InN(11-20) [P63mc] grown on AuBr(001) [P42/ncm] by ML-r2SCAN+rVV10 with HSE06 band edges -> conduction-band edge of InN above that of AuBr -1.57 eV
tetragonal NiZrHf2 (space group P4/mmm, tetragonal) by ML-r2SCAN meta-GGA -> Fermi velocity vF (rms) 3.57 ×10⁵ m/s